Compound  Space group  Case  Method  Remark  Result
RaSi2S5  C2/c, monoclinic  -  ML-DFT-r2SCAN  -  predicted VBM–CBM gap 3.44 eV
HfSi on a ZnO(000-1) substrate  -  -  ML-r2SCAN with HSE06 band edges  this method failed a lab check  Schottky barrier height for electrons 0.12 eV
Sc2(IO3)(IO4)(TeO3)  P21/c, monoclinic  (012) face  ML-r2SCAN+rVV10  -  E_vac − E_VBM 6.77 eV
PbZrO3–BaTiO3 heterointerface, coherently strained to (001)-oriented SrTiO3  -  -  an ML model of a dielectric-dependent hybrid with spin–orbit coupling  this method failed a lab check  VBO (PbZrO3 relative to BaTiO3) 0.66 eV
Hf2Ti3In10S25  C2/m  -  ML-DFT-r2SCAN  -  effective hole mass 1.39 mₑ
Zn(0001)/TiO2(110) (brookite structure) interface  -  -  ML-r2SCAN+rVV10 with HSE06 band edges  -  Schottky barrier height for electrons 0.42 eV
BaSrMgWO6  P21/c, monoclinic  -  ML-DFT-r2SCAN  -  predicted VBM–CBM gap 3.52 eV
YWN3  R3c, rhombohedral  -  ML-DFT-r2SCAN  -  modulus of rigidity (G) 61 GPa